Values estimated by a neural network for real and hypothetical materials (not first-principles results).

ML-r²SCAN run on Pd3RhPt2La2Sn (Amm2) finished: T_lum (film thickness 10 nm) = 25.4 %